Output of a DFT surrogate:

rhombohedral SmOF, Zr-on-Sm substitution (ZrSm)
functional: ML-HSE06
remark: further charges may be stable; 4f levels left out
transition level above valence band (+1/0): 5.4 eV

hexagonal BaSr$_2$La$_6$O$_{12}$ in P-6
functional: ML-r²SCAN
hole mass: 5 m_e

monoclinic Li$_2$LaYTe$_4$ in P2/m
functional: ML-r2SCAN+rVV10
bulk modulus: 35 GPa

WS$_2$ (0001) deposited on MgTi$_2$O$_5$ (001)
functional: ML-r2SCAN+rVV10
remark: this method failed a lab check
work of separation: 0.4 J/m²